Values estimated by a neural network for known or invented materials

compound & space group & system & theory & remark & result \\
\hline
SnBeAg$_{2}$Se$_{4}$ & I$\bar{4}$ & Sn$_\text{Se}$, in the growth that favours it most & ML-r2SCAN with HSE06 band edges & further charges may be stable & defect formation energy at the valence band maximum (q = 0) 2.18 eV \\
YCa$_{3}$Ge$_{4}$ & P4/mmm & - & ML-r²SCAN & - & elastic stiffness C13 31 GPa \\
Pr2Mo2Si2C & C2/m & - & ML-r²SCAN & - & E$_{coh}$ 5.79 eV atom⁻¹ \\
Pt9GaAl2 & P4/mmm & - & ML-r²SCAN & - & rms Fermi velocity ⟨v_F²⟩^(1/2) 3.96 ×10⁵ m/s \\
UK$_{2}$O$_{4}$ & I4/mmm & H$_\text{i}$ & ML-r2SCAN with HSE06 band edges & further charges may be stable & (0/+) donor level below the conduction band 1.56 eV \\
BaBi$_{3}$Te$_{6}$PbIO$_{15}$ & Pmn2$_{1}$ & - & ML-r²SCAN & - & elastic stiffness C13 24 GPa \\
BiCa$_{4}$Te$_{2}$Se & P2/m & - & ML-r2SCAN+rVV10 & - & ε$_{1}$ at 633 nm 4.5 \\
Rh$_{3}$LiFr$_{2}$Cl$_{8}$F$_{4}$ & R$\bar{3}$m & - & ML-r2SCAN shifted to the HSE06 gap & - & Δn at 589 nm 0.180 \\